Ni16PbSi15 in Cm was studied in ML-r2SCAN, where its modulus of elasticity in shear equals 80 GPa.
Within ML-r2SCAN, the (100) surface of Na10Mg3Zn7N10 in P-4m2 is found to have a VBM depth below vacuum of 2.9 eV.
Within ML-r2SCAN with hybrid band edges, a film of Hf₀.₉Ga₀.₁O₁.₉₅ on Si (remark: a learned potential made the glass; this method failed a lab check) is found to have a ΔEc (Hf₀.₉Ga₀.₁O₁.₉₅ minus Si) of 1.4 eV.
BaMgZnS3 in Cmcm (at 300 K) was studied in ML-r2SCAN, where its isotopically pure κph equals 2.0 W m⁻¹ K⁻¹.
triclinic C₁₃H₉PO₅ in P1̄ was studied in ML-HSE06, where its predicted energy band gap equals 3.8 eV.
a film of GeN₀.₈O₀.₈ on InAs was studied in ML-r2SCAN with hybrid band edges (remark: a learned potential made the glass; this method failed a lab check), where its ΔEc (Ge₁O₀.₈N₀.₈ minus InAs) equals 1.8 eV.
Within ML-r2SCAN, CaAu2O4 in I41/a is found to have a mean linear CTE at 300 K of 9 ×10⁻⁶ K⁻¹.
tetragonal SrMnF₄ in I4/mcm was studied in ML-HSE06, where its predicted energy band gap equals 5.2 eV.
Within ML-r2SCAN, Si (001) contacted by NiZn, with Sb segregation is found to have an interfacial energy per unit area (γ_int) of 0.5 J/m².
the In₀.₈₁₂₅Ga₀.₁₈₇₅As₀.₇₅P₀.₂₅–In₀.₄₃₇₅Al₀.₃₁₂₅Ga₀.₂₅P heterointerface, coherently strained to (001)-oriented GaAs was studied in ML-HSE06 + spin-orbit coupling (remark: this method failed a lab check), where its ΔEc (In₀.₄₃₇₅Al₀.₃₁₂₅Ga₀.₂₅P relative to In₀.₈₁₂₅Ga₀.₁₈₇₅As₀.₇₅P₀.₂₅) equals 0.7 eV.
Within ML-r2SCAN+U, monoclinic BiPuAsO₆ in C2 is found to have a bulk elastic modulus of 126 GPa.
Within ML-r2SCAN with HSE06 band edges, a Mg interstitial defect in monoclinic Y₂OSe₂ in P2₁/c (defect formation energy minimized over growth conditions) (remark: further charges may be stable) is found to have a formation energy for EF in the middle of the band gap of 2.0 eV.
Within ML-r2SCAN, tetragonal Gd₃HoEr₂Re₉OsRu₂ in I4̄m2 (remark: 4f levels left out) is found to have a predicted energy band gap of 0.0 eV.
As vacancy hopping in orthorhombic Y₅C₃As in Pbam (path: the easiest) was studied in ML-r2SCAN on a learned potential's paths, where its migration energy barrier equals 2.0 eV.
amorphous SiO2/HfO2 with an oxide layer of 75% Ti and 25% Pa was studied in ML-r2SCAN (remark: a learned potential made the glass; this method failed a lab check; the HfO2 is largely crystalline), where its ΔVT equals -0.12 V.
the CrO₂Cl₂ bilayer was studied in ML-r2SCAN+rVV10 (remark: this method failed a lab check), where its W_sep equals 0.19 J/m².